Estimated by a model fitted to DFT

Within surrogate r2SCAN+rVV10, Mo(110) [Im-3m] covered by Au(110) [Fm-3m] is found to have a work of separation of 3.5 J/m².
Within surrogate r2SCAN+rVV10, P63/mmc Hf(10-10) on P63mc CdBr2(0001) [4H polytype] (remark: this method failed a lab check: work of separation) is found to have a work of separation of 0.8 J/m².
Within surrogate r2SCAN+rVV10, NiCl$_{2}$(0001) [R-3m] covered by NbAs(001) [I4$_{1}$md] (remark: this method failed a lab check: work of separation) is found to have a work of separation of 0.8 J/m².
P63/mmc Cd(10-10) on Fd-3m YPt2(110) was studied in surrogate r2SCAN+rVV10, where its work of separation equals 2.6 J/m².
WTe$_{2}$(001) [Pmn2$_{1}$] covered by HgIn(11-20) [R-3m] was studied in surrogate r2SCAN+rVV10, where its work of separation equals 0.5 J/m².
Within surrogate r2SCAN+rVV10, LaS(100) [Fm-3m] covered by Rh$_{2}$P(110) [Fm-3m] is found to have a work of separation of 2.1 J/m².
Within surrogate r2SCAN+rVV10, ScSb(100) [Fm-3m] covered by Ta$_{2}$C(0001) [P-3m1] is found to have a work of separation of 2.8 J/m².
Within surrogate r2SCAN+rVV10, Bi(0001) [R-3m] covered by YSi$_{2}$(11-20) [P6/mmm] is found to have a work of separation of 0.6 J/m².
SrSb$_{2}$O$_{6}$(11-20) [P-31m] covered by SrCaSn(100) [Pnma] was studied in surrogate r2SCAN+rVV10, where its work of separation equals 2 J/m².
Pd(100) [Fm-3m] covered by SrNbO$_{3}$(010) [Pnma] was studied in surrogate r2SCAN+rVV10, where its work of separation equals 3.2 J/m².
Within surrogate r2SCAN+rVV10, Nb(110) on PtSi(011) (MnP structure) (remark: this method has passed no lab check, and failed one on pairs that react) is found to have a work of separation of 3.6 J/m².
Within surrogate r2SCAN+rVV10, P63/mmc Sr(0001) on Fm-3m Ag(111) is found to have a work of separation of 1.6 J/m².
BeSe(110) [F-43m] covered by Pd$_{3}$S(001) [Cmcm] was studied in surrogate r2SCAN+rVV10 (remark: this method failed a lab check: work of separation), where its work of separation equals 1 J/m².
Within surrogate r2SCAN+rVV10, BiAlO$_{3}$(11-20) [R3c] covered by Sc$_{3}$InN(110) [Pm-3m] (remark: this method failed a lab check: work of separation) is found to have a work of separation of 3 J/m².
Within surrogate r2SCAN+rVV10, Cu$_{2}$CdGeSe$_{4}$(001) [I-42m] covered by Na(100) [Im-3m] (remark: this method failed a lab check: work of separation) is found to have a work of separation of 1.8 J/m².
MoP(10-11) [P-6m2] covered by WC(10-11) [P-6m2] was studied in surrogate r2SCAN+rVV10, where its work of separation equals 4.2 J/m².